Estimates for ideal, clean interfaces

We ran ML-r2SCAN+rVV10 on a film of monoclinic Cu2SiSe3(010) on monoclinic ZrSe3(001) and found that its work of separation is 0.3 J/m2.